Rh(001) on Cu2O(111) (cuprite structure)
functional: ML-r²SCAN+rVV10 with HSE06 band edges
electron barrier: 1.13 eV

monoclinic Al₂Si₂O₇ (C2/c), antisite Si on the Al sublattice
functional: ML-r²SCAN with HSE06 band edges
remark: further charges may be stable
transition level above valence band (0/-1): 6.41 eV